The following values are all machine-learning estimates of the named functional's results, rather than calculations or measurements. Some random noise has been added.

Turning to a single C atom replacing O and Cl at an interstitial site side by side in La2O3, the ML-predicted HSE06 binding energy (cost of moving the two defects far apart, all species neutral) amounts to 1.3 eV.
Estimated defect-pair binding energy (all species neutral, positive for attraction) for C at a site normally held by O paired with a single Cu atom replacing Zn at nearest-neighbour distance in ZnO (P63mc) (ML-predicted HSE06): 0.9 eV.
The ML-predicted HSE06 number for the defect-defect binding energy of the 1NN complex of Mo on the In sublattice with a single C atom replacing O in bixbyite In2O3 (remark: all defects neutral) is about 2.2 eV.
In the case of a pair of adjacent defects in InP (F-43m) comprising the Li interstitial and the F-on-P substitution, the pair binding strength (energy by which the neutral pair lies below its separate neutral constituents) from ML-predicted HSE06 is about 1.1 eV.
Our ML-predicted HSE06 estimate of the defect binding energy (pair and separate parts all uncharged, positive means bound) for C substituting for Ga paired with an interstitial Ni atom at nearest-neighbour distance in zinc-blende GaP is about 1.8 eV.
ML-predicted HSE06 puts the complex binding energy (sum of the two neutral formation energies minus that of the neutral pair) for the first-neighbour pair formed by P at a site normally held by Si and interstitial Nb in β-Si3N4 at 1.6 eV.
For a system consisting of one P atom in place of a host W atom and Br occupying one S site on neighbouring sites in bulk 2H-WS2, the ML-predicted HSE06 pair stabilization energy (energy saved by combining two neutral defects into a neutral complex) is about 2.06 eV.
